Surrogate-model predictions

| Compound | Functional | Remark | Work of separation [J/m^2] |
|---|---|---|---|
| P4/nmm BaHBr(001) on Pm-3m BaSnO3(100) | ML-r2SCAN+rVV10 | - | 0.51 |
| film of orthorhombic RbO (001) on tetragonal BaZrN2 (001) | ML-r2SCAN+rVV10 | - | 0.38 |
| film of L21 Co2MnAl (100) on bcc Cs (100) | ML-r2SCAN+rVV10 | - | 1.05 |
| film of hexagonal AuSn (0001) on hexagonal CdS (0001)B | ML-r2SCAN+rVV10 | this method failed a lab check: work of separation | 1.19 |